Formula, Symmetry, Case, Method, Remark, Result
Y3CaRh3Si2, "P-62m, #189", -, ML-DFT (r2SCAN), -, bulk resistivity at room temperature 53 μΩ·cm
ordered NiHf0.5Zr0.5S3, "P312, #149", H interstitial (H_i), ML-DD-RSH-CAM, further charges may be stable, (0/−1) acceptor level above the valence band 1.63 eV
AuN2, "Pnnm, #58", (111) surface plane, ML-DFT (r2SCAN), -, electron work function 4.89 eV
cubic CuCl (110) on orthorhombic Ca3GeO (121), -, -, ML-r2SCAN+rVV10, this method failed a lab check, work per unit area to separate the interface into two free surfaces 1.65 J m-2
Li2Mn(SO4)2, P21/c, -, ML-r2SCAN+U, -, hole eff. mass 16.6 m_e
CdZnOTe, "P63mc, #186", -, ML-hybrid DFT (HSE06), -, high-frequency dielectric constant 6.65
amorphous Ge0.32Sb0.26Te0.42, -, -, an ML model of a learned potential, -, mass per unit volume 5.73 g/cm³
Mg6Cu16Pt7, "Fm-3m, #225", -, ML-DFT (r2SCAN), without LO-TO splitting, highest Γ-point phonon frequency 287 1/cm
Ga2Al, "P4/mmm, #123", (111) surface plane, ML-DFT (r2SCAN), -, surface energy σ 0.60 J m-2
TiO2 (110) (P42/mnm) on rhombohedral Bi2Te3 (0001), -, -, ML-r2SCAN+rVV10, this method failed a lab check, work per unit area to separate the interface into two free surfaces 0.23 J m-2
GaAlP2, R3m, Si on Al's site, ML-r2SCAN with HSE06 band edges, further charges may be stable, (+1/0) donor level above the valence band 2.21 eV
Cs2Zn3SiP4, C222, -, ML-hybrid DFT (HSE06), -, predicted VBM–CBM gap 1.14 eV
In2FeTe5Pt2, "P63/mmc, #194", (10-12) surface plane, ML-r2SCAN+rVV10, -, electron work function 4.72 eV
Sc4Bi3Te, "R-3m, #166", -, ML-DFT (r2SCAN), -, bulk modulus 64 GPa
Rh3Ge, "I4/mmm, #139", (112) surface plane, ML-DFT (r2SCAN), -, surface energy σ 1.78 J m-2
HfC–GaN (0001) interface, -, -, ML-DFT (r2SCAN), -, energy per unit interface area -0.36 J m-2